Output of a DFT surrogate (not simulated directly)

ML-DFT-r2SCAN run on ZnZr3C [Cmcm, #63] finished: unscreened plasma frequency = 3.18 eV